Values estimated by a neural network for materials that may not exist (not simulated directly).

Crystal	Theory	Remark	Formation energy [eV/atom]
amorphous Si69Sc31 oxide	ML-r²SCAN	a learned potential made the glass	-3.1
amorphous Te$_{0.49}$Y$_{0.33}$Sc$_{0.18}$O$_{1.745}$	ML-r²SCAN	a learned potential made the glass	-2.4
amorphous As$_{47}$Ga$_{22}$Se$_{23}$Te$_{8}$	ML-r2SCAN+D3	a learned potential made the glass	-0.2
amorphous Ge$_{9}$S$_{38}$Sb$_{27}$Si$_{26}$	ML-r2SCAN+D3	a learned potential made the glass	-0.2
amorphous Sb76Al15Ta9 oxide	ML-r²SCAN	a learned potential made the glass	-2.0
amorphous Ti$_{0.78}$Si$_{0.22}$O$_{x}$N$_{y}$ (N/(N+O) = 0.39)	ML-r²SCAN	a learned potential made the glass	-2.1
amorphous As43Ga14Se43	ML-r2SCAN+D3	a learned potential made the glass	-0.2
amorphous Ga$_{27}$Se$_{10}$Si$_{23}$Te$_{40}$	ML-r2SCAN+D3	a learned potential made the glass	-0.2
amorphous Al$_{0.46}$Si$_{0.43}$Mg$_{0.11}$O$_{1.66}$	ML-r²SCAN	a learned potential made the glass	-3.0
amorphous Si67Al22Y11 oxynitride with 11% N	ML-r²SCAN	a learned potential made the glass	-2.8
amorphous Si97Al3 oxynitride with 31% N	ML-r²SCAN	a learned potential made the glass	-2.2
amorphous Si$_{0.8}$Y$_{0.2}$O$_{x}$N$_{y}$ (N/(N+O) = 0.38)	ML-r²SCAN	a learned potential made the glass	-2.3
amorphous Si82Mg18 oxide	ML-r²SCAN	a learned potential made the glass	-2.9
amorphous Si$_{0.82}$Mg$_{0.18}$O$_{x}$N$_{y}$ (N/(N+O) = 0.2)	ML-r²SCAN	a learned potential made the glass	-2.5
amorphous Te$_{0.89}$Al$_{0.11}$O$_{x}$N$_{y}$ (N/(N+O) = 0.19)	ML-r²SCAN	a learned potential made the glass	-1.4
amorphous Si$_{0.8}$Mg$_{0.2}$O$_{x}$N$_{y}$ (N/(N+O) = 0.23)	ML-r²SCAN	a learned potential made the glass	-2.4
amorphous Si$_{0.61}$Ta$_{0.39}$O$_{x}$N$_{y}$ (N/(N+O) = 0.35)	ML-r²SCAN	a learned potential made the glass	-2.2
amorphous Ge$_{29}$Se$_{62}$Si$_{9}$	ML-r2SCAN+D3	a learned potential made the glass	-0.2
amorphous Pt73Ta27 oxynitride with 13% N	ML-r²SCAN	a learned potential made the glass	-1.8
amorphous Si$_{0.46}$Al$_{0.23}$Ti$_{0.17}$Sc$_{0.14}$O$_{1.815}$	ML-r²SCAN	a learned potential made the glass	-3.1
amorphous Ge$_{34}$S$_{48}$Te$_{18}$	ML-r2SCAN+D3	a learned potential made the glass	-0.2
amorphous Si$_{0.66}$Ta$_{0.26}$Y$_{0.08}$O$_{x}$N$_{y}$ (N/(N+O) = 0.26)	ML-r²SCAN	a learned potential made the glass	-2.4
amorphous Al50Ta39S7Sr4 oxide	ML-r²SCAN	a learned potential made the glass	-3.0
amorphous As$_{8}$S$_{86}$Si$_{6}$	ML-r2SCAN+D3	a learned potential made the glass	-0.1